Estimated by a model fitted to DFT

formula  functional  remark  ideal work of separation (W_sep) [J m⁻²]
cubic Fe (111)/trigonal Ge2As2Te5 (0001) stack  estimated r2SCAN+rVV10  this method failed a lab check: work of separation  2.3